Neural-network predictions for known or invented materials (not simulated directly):

[ML-r2SCAN] Zn3W2La (Fddd), point defect Va_La (q = 0), La-rich: formation energy = 3.28 eV
[ML-r2SCAN] CoFeCrB glass (atomic ratio Co:Fe:Cr:B = 55:12:8:25) (remark: a learned potential made the glass): formation energy per atom (E_form) = 0.03 eV/atom